Output of a DFT surrogate for real and hypothetical materials (not simulated directly).

Crystal; Symmetry; Theory; ε_ion
ordered Mg0.875Zn0.125O; #123; ML-PBEsol+U; 7.9
CoAsO4; P3121; ML-r²SCAN; 3.21
CrSbS3; Pnma; ML-r2SCAN and r2SCAN+rVV10; 12.4
BeHg3S4; #215; ML-r2SCAN and r2SCAN+rVV10; 10.7
CdMgS4Zn2; #121; ML-r²SCAN; 3.06
strontium gallate; #74; ML-r²SCAN; 10.6
AcCsMo2O8; #49; ML-r²SCAN; 6.2
CoH14N2O8Te14; #2; ML-r2SCAN+rVV10 and HSE06; 10.0